Surrogate-model predictions

We ran ML-estimated HSE06 on diffusing O interstitials, q = +2 in AlN in P63mc (wurtzite) and found that its migration energy is 2.59 eV.

When a single Se atom replacing S directly beside a single O interstitial in 2H-WS2 in P63/mmc is calculated with ML-predicted HSE06, the complex binding energy with E_F at the valence band's top is 0 eV.

We ran estimated r2SCAN on interstitial C atoms in charge state 0 in ZnSe (zinc-blende) and found that its hopping barrier for long-range diffusion is 0.98 eV.

We ran estimated HSE06 on the 1NN complex of the Cd-on-Si substitution with Ag on the Si sublattice in β-Si3N4 (remark: shallow levels aren't counted) and found that its -4/-5 thermodynamic level (from VBM) is 3.74 eV.

We ran surrogate HSE06 on the Zn_La substitutional defect and Na occupying one La site on neighbouring sites in hexagonal La2O3 in P-3m1 (remark: shallow levels aren't counted) and found that its transition level above valence band (-3/-5) is 5.07 eV.

We ran ML-predicted HSE06 on one Ag atom in place of a host Ga atom and a single Li atom replacing Ga on neighbouring sites in wurtzite GaN and found that its complex binding energy with E_F at mid-gap is -0.21 eV.

We ran ML-estimated HSE06 on Sc on Hf's site next to Si on Zr's site in HfZrO4 in Pc (an ordered alloy) and found that its stabilization energy of the pair in Sc_Hf(-1) + Si_Zr(-1) → Sc_Hf–Si_Zr(-2) is 0.06 eV.

We ran ML-HSE06 on the nearest-neighbour pair of substitutional C on the Al site and a single Se atom replacing O in α-Al2O3 in R-3c and found that its binding energy, neutral complex from neutral partners is 1.88 eV.

When a nearest-neighbor pair of a Na interstitial and a N atom occupying a Ge site in Ge-I is calculated with ML-estimated HSE06, the binding energy of the complex formed via N_Ge(-1) + Na_i(+1) → N_Ge–Na_i(0) is 0.91 eV.

We ran estimated HSE06 on W in interstitial configuration with charge +2 in SnO2 (rutile) and found that its diffusion barrier is 1.45 eV.

When interstitial Mo atoms [+2] in TiO2 in I41/amd (anatase) is calculated with surrogate r2SCAN, the migration barrier is 1.5 eV.

When the Nb_Si-H_i complex in sinoite (Si2N2O) is calculated with ML-estimated HSE06, the binding energy with pair and constituents neutral is 2.21 eV.